Estimated by a model fitted to DFT

ML-estimated HSE06 run on diamond cubic Si [Fd-3m], complex of aluminum in place of one silicon atom and palladium in place of one silicon atom finished: binding energy, neutral complex from neutral partners = 1.27 eV
ML-predicted HSE06 run on monoclinic ZrO₂ [P2₁/c], vanadium interstitial migration, 4+ charge state finished: migration barrier = 2.18 eV